Neural-network predictions for materials that may not exist (not simulated directly)

Calculations on monoclinic Zn2Rb2Te3 (C2/c) with ML-r²SCAN+rVV10 yield an average lattice thermal conductivity κL at 300 K without isotope scattering (Boltzmann transport equation, r2SCAN) of 0.7 W/m·K.
With ML-r2SCAN, we obtain for a (110)-oriented tetragonal Au4Ti5 surface (I4/m) a H adsorption energy (r2SCAN) of -0.7 eV.
With ML-r2SCAN, we obtain for monoclinic V6Ca3HgAg2Sr4O24 (C2/c) an average lattice thermal conductivity κL at 300 K without isotope scattering (Boltzmann transport equation, r2SCAN) of 1.0 W/m·K.
Calculations on a magnesium monovacancy in tetragonal MnMgBa3Te3S6 (I41/amd) (Δμ at the growth limit of lowest defect ΔHf) with ML-r²SCAN with HSE06 band edges (remark: further charges may be stable) yield an energy of defect formation with the Fermi level at the gap centre of 0.8 eV.
With ML-r²SCAN+U, we obtain for monoclinic Cs2ClF5 (C2/c) a predicted bandgap of 3.8 eV.
With ML-r2SCAN, we obtain for Zr2RhSe (P-6m2) a G-modulus of 47 GPa.
Calculations on hexagonal GdTlSe2 (P63/mmc) (evaluated at temperature T = 300 K) with ML-r2SCAN yield an isotopically pure lattice thermal conductivity of 1.3 W/m·K.
Calculations on an iron-for-lithium substitution in triclinic ordered Cs0.5Li3.5P2O7 (P-1) with ML-HSE06 (remark: further charges may be stable) yield a (0/-) level relative to the valence band maximum of 6.6 eV.
Calculations on amorphous Zr89Ge11 oxide with ML-r²SCAN+rVV10 (remark: a learned potential made the glass) yield a mass density ρm of 5.4 g/cm³.
Calculations on amorphous Si32Sb21S47 with ML-HSE06 (remark: a learned potential made the glass) yield a predicted electronic gap not counting tail states of 2.3 eV.
Calculations on trigonal MnFeW2P4 (P-3m1) with ML-r2SCAN yield a heat of formation of -0.5 eV atom⁻¹.
With ML-r2SCAN, we obtain for Ga2O3-In2O3-SnO2 glass (31.9 mol% SnO2 and 28.6 mol% In2O3, balance Ga2O3) (remark: a learned potential made the glass) a static dielectric constant ε0 of 14.